Estimated by a model fitted to DFT

* TiS3(10-1)/HgI2(001) junction: surrogate r2SCAN+rVV10 separation work 0.2 J m⁻²